ML estimates:

At the ML-G0W0 with spin-orbit coupling level, Y₃SbO₆F₂ [Cmmm] shows a predicted band gap E_g of 5.69 eV.